Estimates for ideal, clean interfaces

ML-estimated r2SCAN+rVV10 gives Pd(001) on Ti-ended Ti5Si3(0001) (Mn5Si3 structure) (remark: this method has passed no lab check, and failed one on pairs that react) a work of separation (WoS) of 4.9 J/m². ML-estimated r2SCAN+rVV10 gives rhombohedral Sb(0001)/antiperovskite K$_{3}$AuO(110) (remark: this method failed a lab check: work of separation) a work of interfacial separation of 0.3 J/m². ML-estimated r2SCAN+rVV10 gives Pm-3m TmAu(110) on P42/nmc HfO2(100) (remark: this method failed a lab check: work of separation) a work of interfacial separation of 2.4 J/m². ML-estimated r2SCAN+rVV10 gives hexagonal NbAu$_{2}$(11$\bar{2}$0)/pyrite-type PdAs$_{2}$(100) a work of interfacial separation of 2.5 J/m².